Properties predicted by machine learning for known or invented materials (not first-principles results).

With ML-DFT-r2SCAN, we obtain for hexagonal Ta$_2$CuAl$_3$ in P6$_3$/mmc a shear modulus of 130 GPa.